# Output of a DFT surrogate for real and hypothetical materials (not first-principles results)

formula  space group  functional  remark  result
junction between GaAs0.375P0.25Sb0.375 and Ge (substrate: GaP(001))  -  ML-HSE06 with spin–orbit coupling  this method failed a lab check  hole barrier from the first layer into the second -0.13 eV
Mn12Cr3Ga16S8  R3m  ML-r2SCAN  -  estimated band gap 0.00 eV
crystalline Ni3Nb on amorphous ZrO2  -  ML-r2SCAN  a learned potential made the glass  unrelaxed work of separation 3.05 J/m²
Ti9NbOs24O2  P3m1  ML-r2SCAN  -  plasma frequency 2.79 eV